Machine-learning estimates, not calculations

## MgAl2O4 (110)/ZrOS (110) interface
surrogate r2SCAN+rVV10 results
work of separation (WoS): 1.9 J/m^2

## P-3m1 ZrTe2(0001) on P2/c MgWO4(010)
surrogate r2SCAN+rVV10 results
remark: this method failed a lab check: work of separation
work of separation (WoS): 0.27 J/m^2